Estimated by a model fitted to DFT

tetragonal CrO<sub>2</sub>(101) on a hexagonal GaN(10-10) substrate / surrogate r2SCAN+rVV10 (remark: this method failed a lab check: work of separation) / work of separation: 1.6 J/m²
orthorhombic ScGe(010) on an orthorhombic InSbS<sub>3</sub>(001) substrate / surrogate r2SCAN+rVV10 (remark: this method failed a lab check: work of separation) / work of separation: 1.51 J/m²
orthorhombic IrGe(011) on a rhombohedral RbTbSe<sub>2</sub>(0001) substrate / surrogate r2SCAN+rVV10 (remark: this method failed a lab check: work of separation) / work of separation: 0.44 J/m²
rhombohedral Bi(0001) on a tetragonal Pd<sub>4</sub>Se(100) substrate / surrogate r2SCAN+rVV10 / work of separation: 1.92 J/m²
Mg(0001)/wurtzite-type ZnO(10−10) stack / surrogate r2SCAN+rVV10 (remark: this method failed a lab check: a work of adhesion's change between two substrates) / work of separation: 1.35 J/m²
tetragonal TiAl(110) on a C49 ZrSi<sub>2</sub>(010) substrate / surrogate r2SCAN+rVV10 / work of separation: 3.69 J/m²
P21/m MoTe2(001) on Im-3m Cr(100) / surrogate r2SCAN+rVV10 / work of separation: 1.35 J/m²
cubic TaIr<sub>3</sub>(110) on a monoclinic LaTaO<sub>4</sub>(001) substrate / surrogate r2SCAN+rVV10 (remark: this method failed a lab check: work of separation) / work of separation: 2.21 J/m²
tetragonal Pt<sub>3</sub>Ge(112) on a B2 PrHg(100) substrate / surrogate r2SCAN+rVV10 / work of separation: 3.99 J/m²
delafossite PtCoO<sub>2</sub>(0001) on a cubic TiIr<sub>3</sub>(111) substrate / surrogate r2SCAN+rVV10 / work of separation: 6.41 J/m²
Cu3Au-type HfIr<sub>3</sub>(100) on a tetragonal TiH<sub>2</sub>(101) substrate / surrogate r2SCAN+rVV10 / work of separation: 4.42 J/m²
tetragonal VNi<sub>3</sub>(112) on a rhombohedral InF<sub>3</sub>(0001) substrate / surrogate r2SCAN+rVV10 (remark: this method failed a lab check: work of separation) / work of separation: 1.36 J/m²
cubic Si(100) on a tetragonal BaMoO<sub>4</sub>(001) substrate / surrogate r2SCAN+rVV10 / work of separation: 1.11 J/m²
tetragonal NbPd<sub>3</sub>(001) on a tetragonal Ta<sub>2</sub>Se(001) substrate / surrogate r2SCAN+rVV10 / work of separation: 1.39 J/m²
cubic PmPo(100) on a fcc Cu(111) substrate / surrogate r2SCAN+rVV10 / work of separation: 1.84 J/m²
Fm-3m ZrB12(100) on I4/mmm TiGa3(112) / surrogate r2SCAN+rVV10 / work of separation: 3.27 J/m²